Compound	Symmetry	Functional	Remark	Bandgap pressure coefficient α_P [meV/GPa]
Rb₃Au₃Sb₂	R3̄m, rhombohedral	ML-r²SCAN	-	-94
Ag₂Cu₂TiS₄	I4̄2m, tetragonal	ML-r²SCAN	-	6
Cu₂Zn₃S₄	P4̄m2, tetragonal	ML-r²SCAN+rVV10	-	52
LiNd₂HO₃	Immm, orthorhombic	ML-r²SCAN	4f levels left out	1
Ba₅Ir₂O₉Br₂	P6₃/mmc, hexagonal	ML-r²SCAN	-	-1
AgGeSbSe3	Cm	ML-r²SCAN	-	-69
Bi₇Nb₃O₁₈	P1, triclinic	ML-r²SCAN	-	-28
Co₁₄O₁₅	P1̄, triclinic	ML-r²SCAN+U	-	-11
sulphur trioxide	Pc, monoclinic	ML-r²SCAN+rVV10	-	21
Li₂(NH₃)₄SO₄	P4̄2₁c, tetragonal	ML-r²SCAN+rVV10	-	146
BeFe₂F₆	P4₂/mnm, tetragonal	ML-r²SCAN+U	-	2